A machine-learned model estimated all of the following values to approximate the stated functional; they are not calculations or measurements. Some random noise has been added.

What does estimated r2SCAN+rVV10 give for the relaxed work of adhesion of the Au(111)/rutile-type IrO2(110) stack with 2.5 atoms of N per square nanometre between the layers (remark: this method has passed no lab check, and failed one on pairs that react)? 1.7 J/m2.
Based on estimated HSE06, the defect-defect binding energy for a defect pair in C with a substitutional Na atom next to a single C vacancy (remark: all defects neutral) is estimated at 6.76 eV.
The estimated HSE06 value of the binding energy for Sr at a site normally held by Si and Ca at a site normally held by Si in adjacent positions in the Si lattice (remark: all defects neutral) is 2.4 eV.
If you need the segregation energy per atom (most stable interface position minus a position inside the semiconductor) for P on the Si sublattice at the boundary between Si(111) and a film of Li (bcc) (remark: an idealized interface), estimated r2SCAN gives about -1.0 eV.
The predicted dopant segregation energy for an interstitial vanadium atom at the Si(001) face beneath a layer of Ti3Au (remark: an idealized interface), using estimated r2SCAN, is about -2.5 eV.
For the trap binding energy (last interstitial only, all species neutral, positive if trapped) of the complex formed when the Pt interstitial joins a dopant-vacancy complex of composition Be2V in silicon, estimated HSE06 yields 4.2 eV.
In the estimated HSE06 description of the As-on-Ge substitution adjacent to C at a site normally held by Ge in Ge, the neutral binding energy (referenced to the two isolated neutral defects, positive if pairing is favoured) is 0.2 eV.
In the estimated r2SCAN description of the As_Ge substitutional defect placed at the PdIn-on-Ge(001) interface (remark: an idealized interface), the interfacial segregation energy (energy at the preferred interface site, taking the semiconductor interior as zero) is about -1.24 eV.
The short answer is that the estimated r2SCAN bulk-to-interface segregation energy for substitutional B on the Si site at the interface of Sc3RuC4 on Si(110) (remark: an idealized interface) is -0.88 eV.
Note on the Ir(111)/K2NiF4-type Sr2TiO4(001) stack with a sheet density of 7.3e14 O atoms per cm² between the layers (remark: not checked against measurements): interfacial work of separation (both surfaces relaxed, impurity retained by the one that binds it more strongly) with estimated r2SCAN is 0.3 J/m2.
Estimated r2SCAN puts the minimum segregation energy (interface minus semiconductor interior, at the most favourable site) for the Ti interstitial at the boundary between Si(001) and a film of ScNi2Ga (remark: an idealized interface) at about -1.3 eV.
In this work, the relaxed separation work (lower of the values for leaving the impurity on the film or on the substrate) for the Sn(100)/wurtzite-type GaN(10-10) stack with a sheet density of 7.0e14 Zr atoms per cm² between the layers (remark: not checked against measurements) at the estimated r2SCAN level is 2.0 J/m².
Within the estimated r2SCAN approximation, the interfacial work of separation for the Ag(111)/Pd2Si(11-21) (Fe2P structure) junction incorporating B impurities at 5.6e14 cm⁻² (remark: not checked against measurements) takes the value 1.54 J/m².
For a system consisting of an interstitial Ag atom added to a vacancy with four Te on neighbouring lattice sites in silicon, the estimated HSE06 attachment energy (one extra neutral interstitial joining a neutral cluster, positive if bound) is about 1.1 eV.
As for a defect pair in SiGe (F-43m) with the Al_Ge substitutional defect next to interstitial Mn, the binding energy (cost of moving the two defects far apart, all species neutral) with estimated HSE06 comes out at 1.5 eV.
For the dopant segregation energy for As substituting for Si at the interface that Si(001) forms with ScB12 (remark: an idealized interface), the estimated r2SCAN value is -0.8 eV.
Applied to interstitial Co trapped by the vacancy-dopant cluster B4V in Si, estimated HSE06 gives the sequential binding energy (energy with which the preformed neutral cluster holds one further neutral interstitial) as 1.8 eV.
With estimated HSE06, the defect-pair binding energy for a single Ta interstitial directly beside the Ta interstitial in zinc-blende InP (remark: all defects neutral) is 1.5 eV.
